MoAsPSe2 (space group P3m1), Li at an interstitial site by an ML model of the study of a defect (r2SCAN+rVV10, against HSE06's band edges) (remark: further charges may be stable) -> defect formation energy for a midgap Fermi level, minimized over the allowed atomic chemical potentials 0.85 eV
Sn2PaNa3S6 (space group C2/m), vacancy on the Sn sublattice, under the most favorable growth conditions for the defect by ML-r2SCAN+rVV10 with HSE06 band edges (remark: further charges may be stable) -> midgap formation energy 0.04 eV
MgAg2SiSe3S (space group P-1), W incorporated on the Mg sublattice, under the most favorable growth conditions for the defect by ML-r2SCAN+rVV10 with HSE06 band edges (remark: further charges may be stable) -> midgap formation energy 2.95 eV
NbNaB2O6 (space group Cmc2_1), Zr incorporated on the Nb sublattice, under the most favorable growth conditions for the defect by ML-r2SCAN with HSE06 band edges (remark: further charges may be stable) -> midgap formation energy 0.32 eV
HfSe2 (space group P-3m1), Al incorporated on the Hf sublattice, under the most favorable growth conditions for the defect by ML-r2SCAN+rVV10 with HSE06 band edges (remark: further charges may be stable) -> midgap formation energy 0.48 eV
Mg3La5N7 (space group P6_3/mmc), N self-interstitial, under the most favorable growth conditions for the defect by ML-r2SCAN with HSE06 band edges (remark: further charges may be stable) -> midgap formation energy 1.59 eV
KTiS2F (space group P21/m), S vacancy, in the growth that favours it most by ML-r2SCAN with HSE06 band edges (remark: further charges may be stable) -> midgap formation energy -0.15 eV
Ir2S3 (space group Pbcn), F incorporated on the S sublattice, under the most favorable growth conditions for the defect by ML-r2SCAN with HSE06 band edges (remark: further charges may be stable) -> midgap formation energy 1.65 eV
Cu2CdGeTe3S (space group Cm), Cu vacancy, in the growth that favours it most by ML-r2SCAN with HSE06 band edges (remark: further charges may be stable) -> midgap formation energy 0.06 eV
ZnHfSi3O9 (space group P-6c2), Al on Si's site, in the growth that favours it most by ML-r2SCAN with HSE06 band edges (remark: further charges may be stable) -> midgap formation energy 0.54 eV
Al2Sb5As3S15 (space group P-1), vacancy on the S sublattice, under the most favorable growth conditions for the defect by ML-r2SCAN+rVV10 with HSE06 band edges (remark: further charges may be stable) -> midgap formation energy 1.08 eV
HfW2O8 (space group P213), W on Hf's site, in the growth that favours it most by ML-r2SCAN with HSE06 band edges (remark: further charges may be stable) -> midgap formation energy 1.07 eV
GaInSb2 (space group P-4m2), Ta incorporated on the In sublattice by an ML model of the study of a defect (r2SCAN+rVV10, against HSE06's band edges) (remark: further charges may be stable) -> defect formation energy for a midgap Fermi level, minimized over the allowed atomic chemical potentials 2.44 eV
AlGaO3 (space group Pna2_1), Rh incorporated on the Ga sublattice, under the most favorable growth conditions for the defect by ML-r2SCAN with HSE06 band edges (remark: further charges may be stable) -> midgap formation energy 0.69 eV
AlHgSiSb3 (space group C222_1), H at an interstitial site by an ML model of the study of a defect (r2SCAN+rVV10, against HSE06's band edges) (remark: further charges may be stable) -> defect formation energy for a midgap Fermi level, minimized over the allowed atomic chemical potentials 1.50 eV
C11H14O2S (space group P2_1), Bi incorporated on the C sublattice, under the most favorable growth conditions for the defect by ML-r2SCAN with HSE06 band edges (remark: further charges may be stable) -> midgap formation energy 3.46 eV
Zr3TeI2N2O (space group I222), Y incorporated on the Zr sublattice, under the most favorable growth conditions for the defect by ML-r2SCAN with HSE06 band edges (remark: further charges may be stable) -> midgap formation energy 0.93 eV
Ga2Al2As2O9 (space group Pbam), C on As's site, in the growth that favours it most by ML-r2SCAN with HSE06 band edges (remark: further charges may be stable) -> midgap formation energy 2.92 eV
TiRhLaBaO6 (space group P2_1/m), Li at an interstitial site by an ML model of the study of a defect (r2SCAN, against HSE06's band edges, with one trapped carrier's self-interaction removed) (remark: further charges may be stable) -> defect formation energy for a midgap Fermi level, minimized over the allowed atomic chemical potentials 2.17 eV
SnHgCs2Se4 (space group C2/c), vacancy on the Se sublattice, under the most favorable growth conditions for the defect by ML-r2SCAN+rVV10 with HSE06 band edges (remark: further charges may be stable) -> midgap formation energy 0.79 eV
LiBaAs (space group P-6m2), K on Ba's site, in the growth that favours it most by ML-r2SCAN+rVV10 with HSE06 band edges (remark: further charges may be stable) -> midgap formation energy 0.61 eV
Zn4CdSe4S (space group Imm2), Al incorporated on the Zn sublattice, under the most favorable growth conditions for the defect by ML-r2SCAN with HSE06 band edges (remark: further charges may be stable) -> midgap formation energy -0.28 eV
Si(SeO3)2 (space group Pa-3), interstitial O, in the growth that favours it most by ML-r2SCAN with HSE06 band edges (remark: further charges may be stable) -> midgap formation energy 3.21 eV
SnBa5Te6 (space group C2/m), Zn at an interstitial site, under the most favorable growth conditions for the defect by ML-r2SCAN+rVV10 with HSE06 band edges (remark: further charges may be stable) -> midgap formation energy 1.40 eV
BeTe (space group P6_3mc), I incorporated on the Te sublattice by an ML model of the study of a defect (r2SCAN+rVV10, against HSE06's band edges, with one trapped carrier's self-interaction removed) (remark: further charges may be stable) -> defect formation energy for a midgap Fermi level, minimized over the allowed atomic chemical potentials 1.58 eV
In4GaP5 (space group Imm2), vacancy on the In sublattice, under the most favorable growth conditions for the defect by ML-r2SCAN with HSE06 band edges (remark: further charges may be stable) -> midgap formation energy 2.69 eV
CaBaSi (space group Pnma), C at an interstitial site by an ML model of the study of a defect (r2SCAN, against HSE06's band edges) (remark: further charges may be stable) -> defect formation energy for a midgap Fermi level, minimized over the allowed atomic chemical potentials 1.67 eV
Al2BiSe4 (space group P4/nnc), I incorporated on the Se sublattice, under the most favorable growth conditions for the defect by ML-r2SCAN+rVV10 with HSE06 band edges (remark: further charges may be stable) -> midgap formation energy 1.10 eV
Zr2WO4(PO4)2 (space group Pbcn), interstitial H, in the growth that favours it most by ML-r2SCAN with HSE06 band edges (remark: further charges may be stable) -> midgap formation energy 0.43 eV
Bi4Ba7O (space group C2/m), N at an interstitial site by an ML model of the study of a defect (r2SCAN+rVV10, against HSE06's band edges) (remark: further charges may be stable) -> defect formation energy for a midgap Fermi level, minimized over the allowed atomic chemical potentials 1.06 eV
Ti6BaO13 (space group P-1), Co incorporated on the O sublattice by an ML model of the study of a defect (r2SCAN, against HSE06's band edges) (remark: further charges may be stable) -> defect formation energy for a midgap Fermi level, minimized over the allowed atomic chemical potentials -0.04 eV
Ca2Si (space group Pnma), Eu incorporated on the Ca sublattice, under the most favorable growth conditions for the defect by ML-r2SCAN with HSE06 band edges (remark: further charges may be stable) -> midgap formation energy 0.13 eV